Crystal	Symmetry	System	Theory	Remark	(+/0) thermodynamic transition level above the valence band edge [eV]
MgMn7Te8	No. 216	Mn_Te defect	ML-HSE06 hybrid DFT	further charges may be stable	0.9
SmAl4C3N	No. 8	V_N defect	ML-r²SCAN with HSE06 band edges	further charges may be stable; 4f levels left out	1.2
FeP2	No. 14	V_P defect	ML-HSE06 hybrid DFT	further charges may be stable	0.6
ordered Mg0.5Zn0.5O	No. 156	Mn_Zn defect	ML-DD-RSH-CAM	further charges may be stable	2.5
ScVO4	No. 88	Zr_Sc defect	ML-r²SCAN with HSE06 band edges	further charges may be stable	3.1
Cs2BaF4	No. 139	O_F defect	ML-r²SCAN with HSE06 band edges	further charges may be stable	1.5
SiO	Cmc21	O vacancy	ML-DD-RSH-CAM	further charges may be stable	0.6
NaBH4	P42/nmc	Sr on Na's site	ML-r²SCAN with HSE06 band edges	further charges may be stable	6.6
K3AgO2	No. 72	V_O defect	ML-HSE06 hybrid DFT	further charges may be stable	1.0
RuSi4P4	No. 1	V_P defect	ML-DD-RSH-CAM	further charges may be stable	1.0
Al2Se3	No. 70	V_Se defect	ML-DD-RSH-CAM	further charges may be stable	1.8
ordered Cd0.5Zn0.5Se	No. 115	In_Cd defect	ML-HSE06 hybrid DFT	further charges may be stable	1.8